Calculated results with some random noise added

Compound, Symmetry, System, Method, Remark, Result
Al2O3, -, "-4 state of vacancy-mediated Mg_Al (V_Al partner), θ-phase", approximate HSE06, -, hopping barrier for long-range diffusion (along [0 1 0]) 2.25 eV
Y2O3, -, "Si in interstitial configuration in the +4 charge state, bixbyite", approximate HSE06, -, kinetic barrier to long-range diffusion (in all three dimensions) 3.25 eV
anatase TiO2, -, Sn_Ti with a neighbouring V_Ti with charge -4, approximate HSE06, The r2SCAN search in 96 sites also met a path whose top is at only about 2.1 eV, migration barrier (in all three dimensions) 2.67 eV
InP, F-43m, "Al(In) diffusing via V(In) with charge -3, zinc-blende", approximate r2SCAN, -, diffusion barrier (in all three dimensions) 1.79 eV